Surrogate-model predictions

- Sn(100)/HfGeO4(112): ML-estimated r²SCAN+rVV10 (remark: this method failed a lab check: a work of adhesion's change between two substrates) interface separation energy 1.09 J/m2
- BiOCl(001) [P4/nmm] covered by TlInS2(0001) [P63/mmc]: ML-estimated r²SCAN+rVV10 work of separation per unit area 0.22 J/m2
- I4/m Ti5Se4(110) on I41/amd MoB(001): ML-estimated r²SCAN+rVV10 work of separation per unit area 1.67 J/m2
- Im-3m Fe(110) on Fm-3m LaSb(100): ML-estimated r²SCAN+rVV10 work of separation per unit area 2.15 J/m2
- Im-3m K(110) on P2/c ZnWO4(110): ML-estimated r²SCAN+rVV10 (remark: this method failed a lab check: work of separation) work of separation per unit area 1.58 J/m2
- NiAl(110)/α-cristobalite-structured SiO2(101): ML-estimated r²SCAN+rVV10 (remark: this method failed a lab check: a work of adhesion's change between two substrates) interface separation energy 0.24 J/m2
- YSF(0001) [P63/mmc] covered by YSi(010) [Cmcm]: ML-estimated r²SCAN+rVV10 (remark: this method failed a lab check: work of separation) work of separation per unit area 1.12 J/m2
- K3OI(100) [Pm-3m] covered by NbSe3(001) [P21/m]: ML-estimated r²SCAN+rVV10 (remark: this method failed a lab check: work of separation) work of separation per unit area 0.82 J/m2
- WSi2(001) [I4/mmm] covered by MoP2(021) [Cmc21]: ML-estimated r²SCAN+rVV10 work of separation per unit area 2.62 J/m2
- Al(100) [Fm-3m] covered by ScGe2(001) [Cmcm]: ML-estimated r²SCAN+rVV10 work of separation per unit area 1.86 J/m2
- Pm-3m YPt3(100) on Pm-3m MgAu(100): ML-estimated r²SCAN+rVV10 work of separation per unit area 3.84 J/m2
- Nb3Pt(100) [Pm-3n] covered by Cr3Si(100) [Pm-3n]: ML-estimated r²SCAN+rVV10 work of separation per unit area 4.61 J/m2
- Im-3m W(110) on Pm-3m TbZn(110): ML-estimated r²SCAN+rVV10 work of separation per unit area 3.64 J/m2
- Gd2BiO2(103) [I4/mmm] covered by HoMg(110) [Pm-3m]: ML-estimated r²SCAN+rVV10 work of separation per unit area 1.88 J/m2
- CuScO2(10-10) [P63/mmc] covered by ScN(100) [Fm-3m]: ML-estimated r²SCAN+rVV10 work of separation per unit area 1.26 J/m2
- TiB2(10-11) [P6/mmm] covered by BaNbO3(110) [Pm-3m]: ML-estimated r²SCAN+rVV10 work of separation per unit area 1.99 J/m2